Ru(0001) on LiF(001) (rock salt structure) by ML-r2SCAN+rVV10 with HSE06 band edges -> n-SBH 6.47 eV
Pd(111) on a GeO2(101) (rutile type) substrate by ML-r2SCAN+rVV10 with HSE06 band edges -> n-SBH 1.00 eV
Mo(110) on PbWO4(101) (scheelite structure) by ML-r2SCAN+rVV10 with HSE06 band edges -> n-SBH 1.41 eV
Al3Sc(111) on a B-type pentoxide-structured Nb2O5(111) substrate by ML-r2SCAN+rVV10 with HSE06 band edges -> n-SBH 0.29 eV